Machine-learning estimates, not calculations

compound  theory  remark  ideal work of separation (W_sep) [J m⁻²]
orthorhombic Ru2Si(001) on a cubic niobium-tin(100) substrate  ML-predicted r2SCAN+rVV10  -  4.6
hexagonal AuSn(10-10) on an anticotunnite cesium sulfide (001) substrate  ML-predicted r2SCAN+rVV10  this method failed a lab check: work of separation  0.8
orthorhombic SrCaGe(001) on an orthorhombic Sr2Sn(100) substrate  ML-predicted r2SCAN+rVV10  -  0.8
tetragonal Zr3Te(110) on a wurtzite-derived Zn2PN3(100) substrate  ML-predicted r2SCAN+rVV10  this method failed a lab check: work of separation  3